ML estimates for possibly hypothetical materials.

Formula  Symmetry  Method  Remark  Result
NaLi2  P6/mmm  ML-DFT (r2SCAN)  -  bulk elastic modulus 12.0 GPa
xenon tetrafluoride (10-2)/trigonal silica(10-11) heterointerface, lattice match 2  -  ML-r²SCAN+rVV10 with HSE06 band edges  -  valence-band edge of XeF4 above that of SiO2 0.74 eV
nickel diantimonide (101)/silicon carbide (110) (F-43m)  -  ML-r²SCAN+rVV10  this method failed a lab check  work per unit area to separate the interface into two free surfaces 1.84 J/m^2
La2Mg16Ag  R3m  ML-DFT (r2SCAN)  -  estimated electronic band gap 0.00 eV